Machine-learning estimates, not calculations

According to ML-predicted r2SCAN+rVV10, P3m1 CuScS2(11-20) on F-43m CdS(110) has an ideal work of separation (W_sep) of 0.61 J m-2.
At the ML-predicted r2SCAN+rVV10 level, Pb(001) on YAlO3(100) (orthorhombic perovskite structure) (remark: this method failed a lab check: a work of adhesion's change between two substrates) shows a separation work of 0.56 J m-2.
At the ML-predicted r2SCAN+rVV10 level, ErSb(100)/PbF₂(111) (remark: this method failed a lab check: work of separation) shows an ideal work of separation (W_sep) of 0.86 J m-2.
At the ML-predicted r2SCAN+rVV10 level, PtSn(10-10)/Mg₂NF(101) (remark: this method failed a lab check: work of separation) shows an ideal work of separation (W_sep) of 1.22 J m-2.